Properties predicted by machine learning for known or invented materials:

Q: What does an ML model of the study of a defect (r²SCAN, against HSE06's band edges) give for the point defect Co$_{\mathrm{i}}$ in AgCS [No. 62] (remark: further charges may be stable)?
A: The defect's formation energy in mid-gap, under the growth that favours it is 2.73 eV.